Machine-learning estimates, not calculations

formula	method	remark	work of separation [J/m²]
P63/mmc Cr2AlC(0001) on R-3 MgTiO3(01-12)	ML-predicted r2SCAN+rVV10	this method failed a lab check: work of separation	2.23
SrCaSi(001) grown on Tb₂O₂Te(102)	ML-predicted r2SCAN+rVV10	-	0.87